Neural-network predictions

When hexagonal CaRh6Sb3Si (space group P-6m2, #187) is calculated with ML-r²SCAN, the interband contribution to ε_2 at 0.75 eV is 31.2.
We ran ML-r²SCAN on TaPd4Rh4 (space group I4/mmm) and found that its interband contribution to ε_2 at 0.75 eV is 79.
When tetragonal Ca8As5S (space group I-4, #82) is calculated with ML-r²SCAN+rVV10, the interband contribution to ε_2 at 0.75 eV is 7.1.
We ran ML-r²SCAN on hexagonal NdGaPb (space group P6_3mc, #186) and found that its interband contribution to ε_2 at 0.75 eV is 24.8.
When Ca2AgIrN2 (space group Pmmm) is calculated with ML-r²SCAN, the interband contribution to ε_2 at 0.75 eV is 9.9.
We ran ML-r²SCAN on hexagonal Nb4ZnHf2As (space group P-6m2, #187) and found that its interband contribution to ε_2 at 0.75 eV is 57.
When tetragonal CaV2Si2B (space group P4/mmm, #123) is calculated with ML-r²SCAN, the interband contribution to ε_2 at 0.75 eV is 22.8.
When hexagonal ZrNiMg (space group P-62m, #189) is calculated with ML-r²SCAN, the interband contribution to ε_2 at 0.75 eV is 49.3.